Estimated by a model fitted to DFT

1. cubic yttria, pair made of a Sr-for-Y substitution and an Al-for-Y substitution: ML-estimated HSE06 hybrid DFT E_bind for Al_Y⁰ + Sr_Y⁻ -> (Al_Y–Sr_Y)⁻ (> 0 is attractive) 0.29 eV
2. c-indium(III) oxide, pair made of an O antisite on the In site and a Nb-for-In substitution: ML-predicted HSE06 hybrid DFT E_bind for Nb_In²⁺ + O_In⁻ -> (Nb_In–O_In)⁺ (> 0 is attractive) 1.59 eV
3. wurtzite GaN (space group P63mc), Ge on Ga's site next to interstitial Fe: estimated HSE06 hybrid DFT E_bind for Ge_Ga⁺ + Feᵢ⁰ -> (Ge_Ga–Feᵢ)⁺ (> 0 is attractive) 0.02 eV
4. monoclinic hafnia (space group P2₁/c, No. 14), pair made of a W-for-Hf substitution and a Mn-for-Hf substitution: ML-estimated HSE06 hybrid DFT E_bind for n-type limit, EF = Ec (> 0 is attractive) -0.76 eV
5. 4H-silicon carbide, pair made of a Sn-for-Si substitution and a N-for-Si substitution: ML-estimated HSE06 hybrid DFT E_bind for N_Si⁰ + Sn_Si⁰ -> (N_Si–Sn_Si)⁰ (> 0 is attractive) 0.31 eV
6. rutile TiO2 (space group P42/mnm), C on O's site next to a vacancy of Ti: surrogate HSE06 hybrid DFT E_bind for C_O²⁺ + v_Ti⁴⁻ -> (C_O–v_Ti)²⁻ (> 0 is attractive) 1.5 eV
7. rutile GeO2 (space group P42/mnm), Sb on Ge's site next to interstitial Mn: ML-predicted HSE06 hybrid DFT E_bind for Sb_Ge⁺ + Mnᵢ⁰ -> (Sb_Ge–Mnᵢ)⁺ (> 0 is attractive) 0.11 eV
8. α-quartz silicon dioxide, pair made of a Zn-for-Si substitution and a Cd-for-Si substitution: ML-estimated HSE06 hybrid DFT E_bind for Cd_Si²⁻ + Zn_Si²⁻ -> (Cd_Si–Zn_Si)⁴⁻ (> 0 is attractive) -2.51 eV
9. zinc-blende gallium(III) phosphide, pair made of a Na interstitial defect and a N-for-P substitution: ML-predicted HSE06 hybrid DFT E_bind for neutral pair from neutral constituents (> 0 is attractive) -0.01 eV
10. beta-Si3N4 (space group P63/m), vacancy of N next to interstitial O: estimated HSE06 hybrid DFT E_bind for v_N⁺ + Oᵢ²⁻ -> (v_N–Oᵢ)⁻ (> 0 is attractive) 4.12 eV
11. cassiterite (stannic oxide), pair made of an O vacancy defect and a Te-for-O substitution: ML-predicted HSE06 hybrid DFT E_bind for Te_O⁰ + v_O⁰ -> (Te_O–v_O)⁰ (> 0 is attractive) 0.91 eV
12. theta-Al2O3 (space group C2/m), Si on Al's site next to Sr on Al's site: estimated HSE06 hybrid DFT E_bind for Si_Al⁺ + Sr_Al⁻ -> (Si_Al–Sr_Al)⁰ (> 0 is attractive) 0.72 eV
13. CaF2 (space group Fm-3m), N on F's site next to interstitial Na: ML-HSE06 hybrid DFT E_bind for N_F²⁻ + Naᵢ⁺ -> (N_F–Naᵢ)⁻ (> 0 is attractive) 1.62 eV
14. zinc-blende cadmium telluride, pair made of a K interstitial defect and an Y-for-Cd substitution: estimated HSE06 hybrid DFT E_bind for p-type limit, EF = Ev (> 0 is attractive) -0.26 eV
15. Si2N2O (space group Cmc21), P on N's site next to Sn on Si's site: surrogate HSE06 hybrid DFT E_bind for P_N²⁺ + Sn_Si⁰ -> (P_N–Sn_Si)²⁺ (> 0 is attractive) 1.02 eV
16. wurtzite aluminum nitride (space group P6₃mc, No. 186), pair made of a Re-for-Al substitution and a Be-for-Al substitution: ML-HSE06 hybrid DFT E_bind for Be_Al⁻ + Re_Al²⁺ -> (Be_Al–Re_Al)⁺ (> 0 is attractive) 1.16 eV
17. A-type lanthana, pair made of a Cr interstitial defect and a Hf-for-La substitution: ML-predicted HSE06 hybrid DFT E_bind for Hf_La⁺ + Crᵢ²⁺ -> (Hf_La–Crᵢ)³⁺ (> 0 is attractive) 0.39 eV
18. c-silicon, pair made of a H interstitial defect and a Se substitutional: ML-HSE06 hybrid DFT E_bind for neutral pair from neutral constituents (> 0 is attractive) 1.68 eV
19. zinc-blende SiGe (space group F-43m), Bi on Ge's site next to Sn on Ge's site, an ordered alloy: ML-estimated HSE06 hybrid DFT E_bind for neutral pair from neutral constituents (> 0 is attractive) -0.03 eV
20. HZO (HfZrO₄) (space group Pc, No. 7), pair made of a La-for-Hf substitution and a Ga-for-Zr substitution, ordered alloy: ML-HSE06 hybrid DFT E_bind for Ga_Zr⁰ + La_Hf⁺ -> (Ga_Zr–La_Hf)⁺ (> 0 is attractive) 1.2 eV
21. Cu2O (space group Pn-3m), F on O's site next to Na on Cu's site: ML-predicted HSE06 hybrid DFT E_bind for F_O⁰ + Na_Cu⁰ -> (F_O–Na_Cu)⁰ (> 0 is attractive) 0.47 eV
22. ceria (cerium dioxide) (space group Fm3̄m, No. 225), pair made of a Cu interstitial defect and a Be-for-Ce substitution: ML-predicted HSE06 hybrid DFT E_bind for Be_Ce²⁻ + Cuᵢ²⁺ -> (Be_Ce–Cuᵢ)⁰ (> 0 is attractive) 2.09 eV
23. monoclinic ZrO2 (space group P21/c), In on Zr's site next to Zn on Zr's site: ML-predicted HSE06 hybrid DFT E_bind for In_Zr⁰ + Zn_Zr⁺ -> (In_Zr–Zn_Zr)⁺ (> 0 is attractive) 0.86 eV
24. zinc-blende aluminum arsenide, pair made of a K-for-Al substitution and a Ge-for-Al substitution: ML-estimated HSE06 hybrid DFT E_bind for n-type limit, EF = Ec (> 0 is attractive) 0.75 eV